Within ML-r2SCAN+rVV10 with HSE06 band edges, Tl(0001) on a Ca-terminated CaSnO3(010) substrate is found to have an electron barrier height of 0.74 eV.